Machine-learning estimates, not calculations

We ran ML-estimated r²SCAN+rVV10 on a film of cubic HoTl(111) on α-B6O(10-11) (remark: this method failed a lab check: work of separation) and found that its work of separation is 3.23 J/m². When a V(110)/β-gallia-type Ga2O3(100) stack is calculated with ML-estimated r²SCAN+rVV10 (remark: this method failed a lab check: a work of adhesion's change between two substrates), the work of separation is 2.46 J/m². When Fd-3m LiGa(110) on P-4m2 AlInAs2(001) [zincblende (100)] is calculated with ML-estimated r²SCAN+rVV10 (remark: this method failed a lab check: work of separation), the work of separation is 1.19 J/m². We ran ML-estimated r²SCAN+rVV10 on a film of tetragonal Ta2B(101) on α-Ga(100) and found that its work of separation is 3.54 J/m². We ran ML-estimated r²SCAN+rVV10 on a film of tetragonal Cu2HgSiTe4(110) on cubic BaF2(110) and found that its work of separation is 0.37 J/m². When a film of hexagonal Dy(10-11) on orthorhombic TiSi(001) is calculated with ML-estimated r²SCAN+rVV10, the work of separation is 2.93 J/m². We ran ML-estimated r²SCAN+rVV10 on a film of B2 LiTl(110) on cubic Ta3Al2C(110) and found that its work of separation is 2.15 J/m². We ran ML-estimated r²SCAN+rVV10 on a film of monoclinic Pd5B2(100) on hexagonal Cd(0001) and found that its work of separation is 2.55 J/m². When a film of t-HfO2(100) on tetragonal CaHI(001) is calculated with ML-estimated r²SCAN+rVV10, the work of separation is 0.31 J/m². We ran ML-estimated r²SCAN+rVV10 on a film of hexagonal Ti2AlC(0001) on TaN(11-20) [P-6m2] and found that its work of separation is 4.11 J/m². When Pm-3m HfRu(100) on R3m RbIO3(11-20) is calculated with ML-estimated r²SCAN+rVV10 (remark: this method failed a lab check: work of separation), the work of separation is 6.06 J/m². When a film of cubic YZn(100) on monoclinic TiS3(001) is calculated with ML-estimated r²SCAN+rVV10 (remark: this method failed a lab check: work of separation), the work of separation is 2.95 J/m². When a film of half-Heusler LiAlSi(100) on hexagonal LaSeF(10-10) is calculated with ML-estimated r²SCAN+rVV10, the work of separation is 1.14 J/m². We ran ML-estimated r²SCAN+rVV10 on I41md NbP(001) on P-4m2 AlInP2(100) [zincblende (110)] (remark: this method failed a lab check: work of separation) and found that its work of separation is 2.77 J/m². We ran ML-estimated r²SCAN+rVV10 on a film of hexagonal Zr5Si3(10-10) on tetragonal Mo5Ge3(110) and found that its work of separation is 3.85 J/m². When a La(001)/MgF2(100) stack is calculated with ML-estimated r²SCAN+rVV10 (remark: this method failed a lab check: a work of adhesion's change between two substrates), the work of separation is 0.51 J/m².